ML-r²SCAN predicts that Ca$_{2}$Pt$_{2}$Cu (P$\bar{6}$, no. 174) has a resistivity times mean free path of 21.9 ×10⁻¹⁶ Ω m².